Values estimated by a neural network

CaSn3Te4 (space group Cmmm) by ML-r2SCAN+rVV10 -> interband part of Im ε(ω) at a photon energy of 0.75 eV 7